hexagonal CaP(10-10)/cubic FeSi(100) junction, lattice match 4 by ML-r2SCAN+rVV10 (remark: this method failed a lab check) → work of separation per unit area 2.45 J/m2